Learned estimates of DFT results for known or invented materials

ML-HSE06 hybrid DFT run on PbPoO₃ in #14, (001) surface, from the bulk band edges finished: ionization potential = 5.59 eV
ML-r2SCAN meta-GGA run on Ca₂Mg₂SiN₄ in #15, (110) surface, from the bulk band edges finished: ionization potential = 3.01 eV
ML-r²SCAN+rVV10 run on AgGeSbSe₃ in #9, (001) surface, from the bulk band edges finished: ionization potential = 5.07 eV
ML-HSE06 hybrid DFT run on Ag₂SiTeS₂ in #44, (010) surface, from the bulk band edges finished: ionization potential = 5.68 eV
ML-r²SCAN+rVV10 run on Ba₁₀ZrGeBr₁₂O₈ in #15, (110) surface, from the bulk band edges finished: ionization potential = 6.13 eV
ML-r²SCAN+rVV10 run on TlAcS2 in R-3m, (01-12) surface, from the bulk band edges finished: ionization potential = 4.80 eV
ML-r2SCAN meta-GGA run on AgMg₂AlS₄ in #121, (001) surface, from the bulk band edges finished: ionization potential = 7.34 eV
ML-r2SCAN meta-GGA run on SrHfN₂ in #129, (001) surface, from the bulk band edges finished: ionization potential = 2.59 eV